ML estimates for possibly hypothetical materials (not simulated directly)

K2InCl4F (P4/mmm)
functional: ML-r2SCAN+rVV10
estimated band gap: 3.90 eV